Estimates, from a fitted model

For each compound: ML-estimated index of refraction; ML-estimated band-gap energy [eV]; ML-estimated total thermal conductivity [W/(cm K)]
Al₂SiO₄.₀₉F₁.₉₄H₀.₀₆: 1.60, 9.1, 0.102
NaGaH₂CO₅: 1.58, 5.7, 0.0175
CrP₄CsO₁₂: 1.63, 3.6, 0.0251
In₀.₀₁Sc₀.₉₉F₃: 1.39, 9.1, 0.087
Cs₂KLa₂BiF₁₂: 1.57, 5.5, 0.0081
Tl₂MnS₂O₁₄Ag₁₂: 2.25, 1.6, 0.0068
K₂LiFeF₆: 1.48, 3.9, 0.0262
CaCuGeH₂S₅: 2.27, 2.8, 0.0102
HfNF: 2.28, 3.3, 0.062
CaH2PBrO3: 1.68, 6.2, 0.0171
SrTi₂N₂O₂ (R3c, no. 161): 2.68, 1.9, 0.0311
Li₂Mg(CO₃)₂: 1.62, 6.8, 0.0370
Sr2Tl2Br4O13: 1.78, 4.0, 0.0097
Tl₂Co₂S₃O₁₂ (P2₁3, no. 198): 1.75, 3.7, 0.0187
K₂CrZr(AsO₄)₃: 1.72, 2.9, 0.0203
AlBr1.5Cl1.5H12O6: 1.55, 6.1, 0.0127